Surrogate-model predictions

| compound | theory | work of separation W_sep [J/m2] |
|---|---|---|
| P-3m1 PtSe2(0001) on P6/mmm SrAg5(0001) | ML-r2SCAN+rVV10 | 1.12 |